Task: estimate the ML-r²SCAN on a learned potential's paths result for Al migration by the vacancy mechanism in BaAl2Ni2 in I41/amd (charge: 1, path: the easiest).
Answer: migration energy 1.19 eV

Q: What does ML-DFT (r2SCAN) give for MgTiRuSn in F-43m?
A: The ΔE_f is -0.32 eV atom⁻¹.